Output of a DFT surrogate for materials that may not exist (not simulated directly):

compound  space group  method  ε″ (interband, 2 eV)
Cu14AlSi  Amm2  ML-r²SCAN  10.7
Ti7Ge  Pm-3  ML-r²SCAN  22.5